All results below come from a machine-learned surrogate that estimates what the named method would give; none is a calculation or measurement. Some random noise has been added.

The ML-r2SCAN prediction for the interfacial dopant segregation energy of the RhGe/Ge(001) interface with the Zr_i defect (remark: an idealized interface) is about -3.0 eV.
Result for the nearest-neighbour pair of Mg substituting for Ge and the Ni_Si substitutional defect in SiGe, ordered as zinc blende (the real alloy is random), ML-HSE06 level, neutral-pair binding energy: 0.68 eV.
The pair binding energy (neutral charge states, negative if unbound) obtained with ML-HSE06 for a single Hf atom replacing Si and an interstitial Mn atom side by side in SiGe, ordered as zinc blende (the real alloy is random) is about 0.87 eV.
When a vacancy decorated with two P and one Be on adjacent substitutional sites in Si is treated with ML-HSE06, the total association energy (energy released when the vacancy and all dopants come together, all species neutral) is about 4.96 eV.
What does ML-r2SCAN give for the segregation energy (energy change on moving the dopant from inside the semiconductor to its most stable interface site) of W at an interstitial site at the Si(001) face beneath a layer of amorphous B0.9Hf0.1O1.55 (remark: an idealized interface; a learned potential made the glass)? 0.02 eV.
Going by ML-r2SCAN, the dopant segregation energy for interstitial Cl at the junction of Sc and SiGe(110) (remark: an idealized interface) should be -4.94 eV.
We consider Bi(0001) deposited over 3.8e14 Si atoms per square centimetre on ruthenium diboride-type RuB2(110) (remark: this method has passed no lab check, and failed one on pairs that react), for which the ML-r2SCAN+rVV10 relaxed work of separation is about 0.9 J/m2.
Based on ML-r2SCAN, the relaxed separation energy per unit area for the Ga(010)-on-WSi2(101) (molybdenum disilicide structure) interface carrying 7.4 atoms of Zr per square nanometre (remark: not checked against measurements) is estimated at about 2.6 J/m2.
